Compound, Space group, System, Theory, Remark, Result
H5C15S2N5, #2, -, ML-r2SCAN, -, static permittivity 5.2
WS2 monolayer on a Td-MoTe2 electrode, -, -, ML-r2SCAN+rVV10 with HSE06 band edges, this method failed a lab check, electron barrier 0.9 eV
Ag16 B8 Ga6 Pb1 S32 Zn1, #82, -, ML-r2SCAN, -, estimated band gap 0.7 eV
interface between crystalline Ti3Mo and ZrO2, -, -, ML-r2SCAN, a learned potential made the glass, unrelaxed work of separation 4.5 J/m²
(0001) Be2 I1 Pa2 surface, #194, -, ML-r2SCAN, -, work function 3.6 eV
β-Al0.25In0.25Ga1.5O3/β-AlIn0.25Ga0.75O3 on β-Ga2O3(−201), -, -, an ML model of a dielectric-dependent hybrid+SOC, this method failed a lab check, electron barrier from the first layer into the second 0.5 eV
amorphous Fe44Si43Al13 oxide, -, -, ML-r2SCAN+rVV10, a learned potential made the glass, density 3.3 g/cm³
As1 Mo1 Ti1, #109, -, ML-r2SCAN, -, bulk modulus 189 GPa
As3 Se6 Y7, #12, -, ML-r2SCAN, without LO-TO splitting, top optical phonon 239 cm⁻¹
(011) Ce1 Ga2 Ni1 surface, #65, -, ML-r2SCAN, -, work function 3.7 eV
Cl12 Cs10 I12 Pd3 Rh2, #123, -, ML-HSE06, -, estimated band gap 1.4 eV
Br7 Cd1 Cl6 Li9 Na2, #2, -, ML-HSE06, -, electronic permittivity 2.9
monolayer BiOBr on Cr(110), -, -, ML-r2SCAN+rVV10 with HSE06 band edges, this method failed a lab check, electron barrier -0.6 eV
Hf3 O8 Zr1, #1, "gallium substitutional on zirconium (Ga_Zr), at the chemical potential limit most favorable to the defect", ML-r2SCAN with HSE06 band edges, further charges may be stable, formation energy with Fermi level in mid gap 0.5 eV
WSi2N4 monolayer on a VN(100) electrode, -, -, ML-r2SCAN+rVV10 with HSE06 band edges, this method failed a lab check, electron barrier 0.7 eV
(10-10) Ba3 Ge3 Ni3 Rh4 surface, #194, -, ML-RPBE, -, adsorption energy of O by RPBE -0.6 eV
Au with Zr in solid solution (700 K), -, -, ML-r2SCAN, -, free energy of segregation to grain boundaries -0.2 eV
tetragonal Si3Ge(112) [diamond structure (110)]/orthorhombic SrCO3(101) heterointerface, -, -, ML-r2SCAN+rVV10 with HSE06 band edges, -, valence offset (film less substrate) 3.8 eV
Sn2Sc2O5, Ima2, (010) surface, ML-r2SCAN, -, adsorption energy of CO by r2SCAN -0.5 eV
(111) S1 Sr3 surface, #123, -, ML-r2SCAN+rVV10, -, work function 2.6 eV
Au17 Cu1 In36 K1 Sn5, #1, -, ML-PBEsol, -, bulk modulus 64 GPa
InAs0.875Sb0.125/In0.5625Al0.125Ga0.3125As0.875Sb0.125 on Al0.875Ga0.125Sb(001), -, -, ML-HSE06+SOC, this method failed a lab check, electron barrier from the first layer into the second 0.2 eV
Cr3 Mg2 O8, #2, -, ML-HSE06, -, estimated band gap 1.9 eV
WSi2N4 monolayer on a Td-MoTe2 electrode, -, -, ML-r2SCAN+rVV10, -, unrelaxed work of separation 0.3 J/m²
YNb2Al2BiO11, R-3m, at 300 K, ML-r2SCAN, -, isotopically pure lattice thermal conductivity 2.6 W/(m K)
(001) Nb1 Pd1 Pt1 surface, #44, -, an ML model of the study of adsorption in HSE06 (starting from r2SCAN's structures), -, adsorption energy of S by HSE06 -2.4 eV
amorphous P15S85, -, -, ML-r2SCAN+rVV10, a learned potential made the glass, formation energy 0.0 eV/atom
amorphous Sn59La41 oxide, -, -, ML-r2SCAN with HSE06's shift, a learned potential made the glass; this method failed a lab check, estimated Tauc gap 3.4 eV
amorphous Si74Al26 oxynitride with 35% N, -, -, ML-r2SCAN, a learned potential made the glass, static dielectric constant 6.5
Ir2Si/AlAs(001) interface, -, -, ML-r2SCAN, -, interface energy 0.8 J/m²
"glassy gallium-tellurium-selenium (20 at.% Ga, 43 at.% Te and 37 at.% Se)", -, -, an ML model of a learned potential, -, density 5.1 g/cm³
(102) Fr1 O4 Pu1 surface, #123, -, an ML model of the study of adsorption in HSE06 (starting from r2SCAN's structures), -, adsorption energy of H2O by HSE06 -0.6 eV